Machine-learning estimates, not calculations

film of hexagonal NbAu$_{2}$(10-10) on antifluorite diiridium phosphide (110) by ML-r²SCAN+rVV10 → work of separation per unit area 4.4 J/m^2
film of hexagonal strontium(10-10) on tetragonal iron platinum (101) by ML-r²SCAN+rVV10 → work of separation per unit area 2.4 J/m^2
film of trigonal magnesium bromide (0001) on cubic sodium chloride (100) by ML-r²SCAN+rVV10 → work of separation per unit area 0.2 J/m^2
film of PbFCl-type NdSF(001) on trigonal zirconium diselenide (0001) by ML-r²SCAN+rVV10 → work of separation per unit area 0.3 J/m^2